Estimates for ideal, clean interfaces

Formula; Method; Remark; Result
I4/mcm Hf2Si(101) deposited on Pm-3m YbPd(110); estimated r2SCAN+rVV10; -; separation work 2.63 J/m^2
P6_3/mmc V2AlC(0001) deposited on P6_3/mmc Nd(0001); estimated r2SCAN+rVV10; -; separation work 3.24 J/m^2
interface between CoAl(110) and Li2SiO3(100); estimated r2SCAN+rVV10; this method failed a lab check: a work of adhesion's change between two substrates; ideal work of separation (W_sep) 0.47 J/m^2
Cmcm Pd3S(110) deposited on Im-3m W(110); estimated r2SCAN+rVV10; -; separation work 4.06 J/m^2
Cmcm BaPd(111) deposited on Im-3m Mo(100); estimated r2SCAN+rVV10; -; separation work 2.53 J/m^2
P63mc MgTe(10-10) on P-3m1 SnSe2(0001); estimated r2SCAN+rVV10; -; separation work 0.22 J/m^2
Fd-3m SrPd2(110) on Fm-3m Co2MnSi(110); estimated r2SCAN+rVV10; -; separation work 2.98 J/m^2
P4_2/mnm RuIn3(001) deposited on Fm-3m KCl(100); estimated r2SCAN+rVV10; -; separation work 0.3 J/m^2
I-42d AgGaTe2(110) deposited on R-3m RbHoS2(10-14); estimated r2SCAN+rVV10; -; separation work 0.43 J/m^2
Fm-3m Al(111) deposited on C2/m Pt3Si(11-1); estimated r2SCAN+rVV10; -; separation work 3.68 J/m^2
P4132 Mo3Al2C(100) on P-4m2 HgCdTe2(001) [zincblende (100)]; estimated r2SCAN+rVV10; this method failed a lab check: work of separation; separation work 1.75 J/m^2
Pm-3n Mo3Ge(100) deposited on Fm-3m CaO(100); estimated r2SCAN+rVV10; this method failed a lab check: work of separation; separation work 1.61 J/m^2
interface between K(110) and IrO2(110); estimated r2SCAN+rVV10; this method has passed no lab check, and failed one on pairs that react; ideal work of separation (W_sep) 1.7 J/m^2
R-3c GaF3(01-12) on R-3 ZnPtF6(01-12); estimated r2SCAN+rVV10; -; separation work 1.44 J/m^2
Pmmn Ag3Sn(001) deposited on P2_1/m Ir4Si5(001); estimated r2SCAN+rVV10; -; separation work 2.13 J/m^2
P6_3/mmc InSe(0001) deposited on P6_3/mmc LaSeF(0001); estimated r2SCAN+rVV10; -; separation work 0.34 J/m^2